Estimates, from a fitted model

Columns: ML-estimated volume per atom [Å³]; ML-estimated thermal conductivity [W m⁻¹ K⁻¹]; ML-estimated formation enthalpy per atom [eV/at.]; ML-estimated T_m [kelvin]; ML-estimated bulk modulus B [GPa]
monoclinic Zn₇H₁₀Si₂O₁₆ (C2/c, #15) | 10.4 2.65 -1.71 984 62
P₂H₁₀Ti₂O₁₃ | 9.7 1.97 -1.83 611 32.1
La4CdCo | 30 0.67 -0.21 875 41.8
KAlC | 17.2 14.7 -0.03 1448 65
calcium monophosphide (CaP) | 24 3.99 -1.23 1697 58
K₃Na₂SnP₃ | 28 1.25 -0.54 963 24.7
Zr1.5Ti0.5SnC | 16.9 25.9 -0.86 2235 145
BaSr₂Tm₂ZnSe₇ | 27 0.74 -2.00 1584 47.9